Estimates, from a fitted model

Columns: ML-estimated formation enthalpy [eV/atom]; ML-estimated Young modulus [GPa]; ML-estimated average atomic volume [Å^3]; ML-estimated thermal conductivity λ [W/mK]
Ca$_{0.5}$Cu$_{0.5}$PO$_{5.5}$H$_4$ | -1.74 68 9.4 2.38
TePd$_2$Pb$_3$O$_8$ | -1.07 82 14.4 1.94
SrCS$_3$ | -1.07 36.7 22 1.01
Ba$_4$Ta$_4$Ni$_3$MoS$_{20}$ | -1.29 60 22 0.86
SnTl3Br5 | -0.88 21.3 33 0.326
GdO2 | -3.28 167 13.2 5.3
CdCl$_4$Sr | -2.07 31.3 27 0.93
iron chromium oxide Fe$_{3.8}$Cr$_{0.2}$O$_{0.8}$ | -0.37 151 11.6 11.8
NaYbH4 | -0.48 48.9 12.0 3.50
Cu(PF$_6$)F | -2.47 29.6 13.2 2.17
titanium nickel oxide Ti$_5$NiO$_{11}$ | -3.02 224 10.9 2.90
Cu(HSe)$_2$ (P$\bar{3}$m1) | -0.13 31.0 16.0 4.22
potassium rhodium oxide K$_3$RhO$_3$ | -1.41 41.1 19.2 1.58
Cu$_2$PRhSO$_9$ | -1.46 96 11.6 2.80
gold cobalt fluoride AuCoF$_5$ | -1.59 44.4 13.8 1.83
cerium niobium oxide CeNb$_3$O$_9$ | -3.12 181 12.6 1.90
strontium molybdenum fluoride SrMoF$_6$ | -3.20 39.5 16.4 1.87
ytterbium zinc selenide Yb$_2$ZnSe$_4$ | -1.61 60 26 1.72
In$_{0.67}$S$_{1.9}$Se$_{0.1}$ | -0.50 36.6 24 1.36
germanium dichloride | -0.91 22.8 26 1.57
rubidium manganese bromide Rb$_2$MnBr$_6$ | -1.41 17.0 31 0.60
Na7AlPt3O11 | -1.63 118 11.2 3.47
intermetallic NaRh (Fd$\bar{3}$m) | 0.11 74 18.2 42.0
RbLu$_2$CBrCl$_2$ | -1.81 54 25 1.34